A fitted model's guesses (not calculations):

CoBr2 (space group Pnnm), Co migration by the interstitial mechanism, charge: 1, path: the easiest | ML-r²SCAN+rVV10 on a learned potential's paths | activation energy for migration 0.79 eV
Sc₈AsSe₇ (space group No. 225), migration of the selenium vacancy, ion charge: -2, path: the easiest | ML-HSE06 on a learned potential's paths | activation energy for migration 2.06 eV
Gd₄Zr₃O₁₂ (space group No. 2), migration of the gadolinium vacancy, ion charge: 3, path: the easiest | ML-r²SCAN on a learned potential's paths | activation energy for migration 2.93 eV
zinc silicon phosphide (space group No. 122), diffusion of interstitial zinc, ion charge: 2, path: the easiest | ML-r²SCAN on a learned potential's paths | activation energy for migration 0.33 eV
NiPSe (space group Pmn21), Se migration by the interstitial mechanism, path: the easiest | ML-r²SCAN on a learned potential's paths | activation energy for migration 0.40 eV
BaNiRu₂O₈ (space group No. 12), diffusion of interstitial nickel, ion charge: 1, path: the easiest | ML-r²SCAN on a learned potential's paths | activation energy for migration 0.85 eV
SiC (space group Fm-3m), C migration by the vacancy mechanism, path: the easiest | ML-r²SCAN on a learned potential's paths | activation energy for migration 3.36 eV
Ca₃Ti₂O₇ (space group No. 139), migration of the calcium vacancy, ion charge: 2, path: the easiest | ML-r²SCAN on a learned potential's paths | activation energy for migration 1.25 eV
BAl₃Sb₄ (space group No. 215), diffusion of interstitial aluminum, ion charge: 3, path: the easiest | ML-r²SCAN on a learned potential's paths | activation energy for migration 0.74 eV
H₈C₇N₆O (space group No. 15), migration of the oxygen vacancy, ion charge: -2, path: the easiest | ML-HSE06 on a learned potential's paths | activation energy for migration 1.38 eV
NiSe₃O₉ (space group No. 9), migration of the nickel vacancy, ion charge: 2, path: the easiest | ML-r²SCAN+U on a learned potential's paths | activation energy for migration 1.56 eV
AgCuHgSiTe₄ (space group No. 82), migration of the silicon vacancy, ion charge: 1, path: the easiest | ML-HSE06 on a learned potential's paths | activation energy for migration 1.26 eV
ordered AlSb₀.₂₅P₀.₇₅ (space group No. 215), migration of the aluminum vacancy, ion charge: 3, path: the easiest | ML-r²SCAN+rVV10 on a learned potential's paths | activation energy for migration 1.43 eV
Li2BeGeS4 (space group Pna21), Ge migration by the vacancy mechanism, charge: 2, path: the easiest | ML-HSE06 on a learned potential's paths | activation energy for migration 1.19 eV
Ba7CaPt8O24 (space group I4mm), O migration by the vacancy mechanism, charge: -2, path: the easiest | ML-HSE06 on a learned potential's paths | activation energy for migration 1.30 eV
V₂MnGe (space group No. 40), migration of the manganese vacancy, path: the easiest | ML-r²SCAN on a learned potential's paths | activation energy for migration 1.27 eV
TeSO (space group No. 189), migration of the oxygen vacancy, path: the easiest | ML-r²SCAN+U on a learned potential's paths | activation energy for migration 0.49 eV
PbSn₃S₄ (space group No. 221), migration of the tin vacancy, ion charge: 2, path: the easiest | ML-r²SCAN+rVV10 on a learned potential's paths | activation energy for migration 1.19 eV
CsBiMgSe₃ (space group No. 11), migration of the magnesium vacancy, ion charge: 1, path: the easiest | ML-HSE06 on a learned potential's paths | activation energy for migration 0.93 eV
TiV₅C₆ (space group No. 12), diffusion of interstitial vanadium, path: the easiest | ML-r²SCAN on a learned potential's paths | activation energy for migration 1.03 eV
scandium selenite (space group No. 176), diffusion of interstitial selenium, ion charge: 3, path: the easiest | ML-r²SCAN on a learned potential's paths | activation energy for migration 0.58 eV
C₇H₁₁N₃O₂S (space group No. 2), migration of the carbon vacancy, ion charge: 2, path: the easiest | ML-r²SCAN on a learned potential's paths | activation energy for migration 0.97 eV
bismuth indate (space group No. 62), migration of the oxygen vacancy, ion charge: -2, path: the easiest | ML-r²SCAN on a learned potential's paths | activation energy for migration 0.56 eV
BaBiO(BO₃) (space group No. 62), migration of the barium vacancy, ion charge: 2, path: the easiest | ML-r²SCAN on a learned potential's paths | activation energy for migration 2.52 eV